{"compound": "InGaAs2", "space_group": "P-4m2", "system": "Mg_In", "method": "ML-r2SCAN+rVV10 with HSE06 band edges", "remark": "further charges may be stable", "charge-state transition level (-/0) under the CBM [eV]": 0.7}
{"compound": "Y2Te3", "space_group": "Fddd", "system": "I_Te", "method": "ML-r2SCAN+rVV10 with HSE06 band edges", "remark": "further charges may be stable", "charge-state transition level (-/0) under the CBM [eV]": 0.0}
{"compound": "RbAgIn2Te4", "space_group": "C2/c", "system": "Ag vacancy", "method": "ML-HSE06 hybrid DFT", "remark": "further charges may be stable", "charge-state transition level (-/0) under the CBM [eV]": 1.4}
{"compound": "B6As", "space_group": "R-3m", "system": "Si_As", "method": "ML-r2SCAN with HSE06 band edges", "remark": "further charges may be stable", "charge-state transition level (-/0) under the CBM [eV]": 2.7}